Learned estimates of DFT results (not simulated directly):

ML-r2SCAN+U and HSE06 predicts that CaYFeO4 (No. 129) has a static relative permittivity of 29.